# Predictions of a model fitted to DFT for possibly hypothetical materials (not simulated directly)

When Fddd TiSi2(010) on Ia-3 Sc2O3(100) is calculated with ML-r2SCAN+rVV10 (remark: this method failed a lab check), the work of separation W_sep is 1.52 J m-2. We ran ML-r2SCAN+rVV10 on a film of R3̄m Sr₃P₂O₈(0001) on F4̄3m indium arsenide (110) (remark: this method failed a lab check) and found that its work of separation W_sep is 0.27 J m-2. We ran ML-r2SCAN+rVV10 on a film of I4/mmm diplatinum silicide (101) on I4̄ CZTS(001), fit 2 (remark: this method failed a lab check) and found that its work of separation W_sep is 1.45 J m-2. We ran ML-r2SCAN+rVV10 on a film of Fm3̄m copper(100) on P6₃/mmc tungsten diboride (101̄2) (remark: this method failed a lab check) and found that its work of separation W_sep is 3.41 J m-2. When P-3m1 CaI2(0001) on Fm-3m Fe3Al(110) is calculated with ML-r2SCAN+rVV10 (remark: this method failed a lab check), the work of separation W_sep is 0.38 J m-2. When Fm-3m YSe(100) on Fd-3m Si(100) is calculated with ML-r2SCAN+rVV10 (remark: this method failed a lab check), the work of separation W_sep is 1.63 J m-2. We ran ML-r2SCAN+rVV10 on a film of Fm3̄m strontium oxide (100) on Fm3̄m strontium sulfide (100) (remark: this method failed a lab check) and found that its work of separation W_sep is 0.50 J m-2. When a film of P2/c scandium tantalate (010) on F4̄3m aluminum arsenide (100) is calculated with ML-r2SCAN+rVV10 (remark: this method failed a lab check), the work of separation W_sep is 1.18 J m-2. When a film of P6₃mc cadmium bromide (0001) [4H polytype] on P4̄2₁m strontium trisulfide (101) is calculated with ML-r2SCAN+rVV10 (remark: this method failed a lab check), the work of separation W_sep is 0.25 J m-2. We ran ML-r2SCAN+rVV10 on I4/mmm Cs2HgO2(101) on Fm-3m Ag(111), fit 2 (remark: this method failed a lab check) and found that its work of separation W_sep is 0.36 J m-2. When a film of Fm3̄m neodymium monotelluride (100) on Cmcm Y₃Ge₄(001) is calculated with ML-r2SCAN+rVV10 (remark: this method failed a lab check), the work of separation W_sep is 1.23 J m-2. We ran ML-r2SCAN+rVV10 on a film of P3₁21 tellurium(101̄0) on R3̄c boron oxide (011̄2) (remark: this method failed a lab check) and found that its work of separation W_sep is 0.24 J m-2.